Task: estimate the ML-r²SCAN result for a Nb6C5/Si (111) stack.
Answer: interface energy 1.10 J/m²